ZnO(000-1) with a Ta overlayer was studied in ML-r²SCAN, where its interface energy equals -2.78 J/m².
Within an ML model of a dielectric-dependent hybrid+SOC, KTaO3/LaScO3 on SrTiO3(001) (remark: this method failed a lab check) is found to have a hole barrier from the first layer into the second of -0.29 eV.
K(110)/YF3(010) was studied in ML-r2SCAN+rVV10 (remark: this method failed a lab check), where its work of separation equals 0.24 J/m².
Se36In33Sb16Ga15 glass was studied in ML-r2SCAN+rVV10 (remark: a learned potential made the glass), where its density equals 5.78 g/cm³.
Within ML-r2SCAN+rVV10, Ta5CrSi2Ni3 (space group P-3m1, No. 164) is found to have a bulk modulus of 226 GPa.
a two-layer Nb2AgTe4 slab was studied in ML-r2SCAN+rVV10 (remark: this method failed a lab check), where its work of separation equals 0.449 J/m².
Si(111) with a Ni3Sb overlayer, with interfacial Zn was studied in ML-r2SCAN with HSE06 band edges (remark: this method failed a lab check), where its electron barrier equals 0.56 eV.
Within ML-r2SCAN+D4, BiWONI4 (space group Cc, No. 9) is found to have a predicted band gap of 1.12 eV.
Li2LaTi9Si8C4 (space group Cmmm, No. 65) was studied in ML-r²SCAN, where its predicted band gap equals 0.00 eV.
Within ML-r²SCAN, Rb3AgSn4 (space group P3m1) (remark: without LO-TO splitting) is found to have a highest zone-center phonon of 190 cm⁻¹.
K16Mo7O29 (space group Pm, No. 6) (at 300 K) was studied in ML-r²SCAN, where its isotopically pure lattice thermal conductivity equals 0.48 W/(m K).
Within ML-r²SCAN, a Sc2MgIn(331) slab (space group Fm-3m, No. 225) is found to have a work function of 3.67 eV.
Within ML-r2SCAN+rVV10 with HSE06 band edges, Ni(001) on Bi2O3(−101) (bismite structure) is found to have an electron barrier of 1.48 eV.
Within ML-r²SCAN, OsPd12Pt12Cu7 (space group Pm-3m, No. 221) is found to have a predicted band gap of 0.00 eV.
A neutral V_S center in LiMnY4S8 (space group Cm, No. 8) (S-rich) was studied in ML-r²SCAN, where its formation energy equals 1.07 eV.
BAs(001) with a Hf3Si2 overlayer was studied in ML-r²SCAN, where its interface energy equals 0.96 J/m².
Y3Cr3NiS2 (space group P-62m, No. 189) was studied in ML-r²SCAN, where its predicted band gap equals 0.00 eV.
Within ML-r2SCAN with HSE06's shift, amorphous Al50Hf42H8 oxynitride with 50% N (remark: a learned potential made the glass; this method failed a lab check) is found to have a predicted Tauc gap of 3.73 eV.
a Cs2SnAs2(010) slab (space group Ibam, No. 72) was studied in ML-r²SCAN, where its surface energy equals 0.12 J/m².
A Si_Ge center in ZnAl2GeN4 (space group I-42m, No. 121) was studied in ML-HSE (remark: further charges may be stable), where its transition level above valence band (0/-1) equals 4.27 eV.
Within ML-r²SCAN, CsZn4(BS3)3 (space group P2/c) (remark: without LO-TO splitting) is found to have a highest zone-center phonon of 873 cm⁻¹.
a Sc3V5Cd10Ru6(21-31) slab (space group P6/mmm, No. 191) was studied in ML-GGA-PBEsol, where its work function equals 4.11 eV.
C26H24N2O4 (space group P-1, No. 2) (at 300 K) was studied in ML-r²SCAN, where its isotopically pure lattice thermal conductivity equals 1.71 W/(m K).
Ag16MgGa6ZrB8S32 (space group P-4) was studied in ML-r2SCANh, where its formation energy equals -0.55 eV per atom.
Sc2Ta3W4N15 (space group R-3, No. 148) was studied in ML-r²SCAN, where its bulk modulus equals 203 GPa.
α-Ga2O3(0001) with a Ti2Pd3 overlayer was studied in ML-r2SCAN with HSE06 band edges (remark: this method failed a lab check), where its electron barrier equals 0.27 eV.
Within an ML model of a dielectric-dependent hybrid+SOC, SrTi0.75Ge0.25O3/CaZrO3 on LaGaO3(001) (remark: this method failed a lab check) is found to have an electron barrier from the first layer into the second of 2.04 eV.
Within ML-r2SCAN with HSE06 band edges, W2B on Ga2AsP(110) (remark: this method failed a lab check) is found to have an electron barrier of 0.86 eV.
Ge54Ga46 glass was studied in ML-r2SCAN+D3 (remark: a learned potential made the glass), where its formation energy equals -0.32 eV/atom.
Ga2O3-MgO glass (molar ratio 94.2:5.8) was studied in ML-r²SCAN (remark: a learned potential made the glass), where its static dielectric constant equals 11.1.
Al2O3 with a FeTa metal gate was studied in ML-r²SCAN (remark: a learned potential made the glass; this method failed a lab check), where its effective work function equals 3.88 eV.
the In0.375Al0.625Sb/CdSe0.8125Te0.1875 heterojunction, strained to GaSb (110) was studied in ML-HSE06+SOC (remark: this method failed a lab check), where its electron barrier from the first layer into the second equals -1.02 eV.